Ag₃(TaO₃)₂ (P3̄1m)
functional: ML-r²SCAN+rVV10
shear-wave speed c_s: 1.85 km s⁻¹